A fitted model's guesses for possibly hypothetical materials:

Compound; Space group; System; Theory; Remark; Result
NbBaSbO6; P-31c, no. 163; La on the Ba site (La_Ba), in the growth that favours it most; ML-r²SCAN with HSE06 band edges; further charges may be stable; defect formation energy at mid-gap -0.75 eV
erbium indium sulfide (Er3InS6); Cmc21, no. 36; (201) surface plane; ML-r²SCAN+rVV10; -; surface formation energy 0.79 J/m2
SnZnCuAgTe4; I-4, no. 82; Ni on the Cu site (Ni_Cu); ML-r²SCAN+rVV10 with HSE06 band edges; further charges may be stable; (+1/0) charge transition level above the VBM 0.18 eV
a-Si0.92Sc0.08O0.98N0.653; -; -; an ML model of a learned potential; -; ρ 2.70 g/cc
thallium copper titanium sulfide (Tl2Cu2TiS4); P42/mcm, no. 132; (101) surface plane, from the bulk band edges; ML-HSE; -; E_vac − E_VBM 5.41 eV
ML SnO/Nb2CS2; -; -; ML-r²SCAN+rVV10 with HSE06 band edges; this method failed a lab check; Schottky barrier height for electrons 3.14 eV
a-Si0.71B0.29O0.655N0.8; -; -; ML-r²SCAN+rVV10; a learned potential made the glass; Young's modulus E 144 GPa
sodium copper sulfide (NaCuS); P63/mmc, no. 194; (10-13) surface plane; ML-r²SCAN+rVV10; -; surface formation energy 0.63 J/m2